Calculated results with some random noise added

When a nearest-neighbor pair of tantalum in place of one hafnium atom and a La_Hf substitution in ferroelectric orthorhombic HfO2 is calculated with approximate HSE06 (remark: the host may rearrange around La_Hf–Ta_Hf(+2); the host may rearrange around La_Hf(+1)), the energy released by the reaction La_Hf(+1) + Ta_Hf(+1) → La_Hf–Ta_Hf(+2) is -0.01 eV.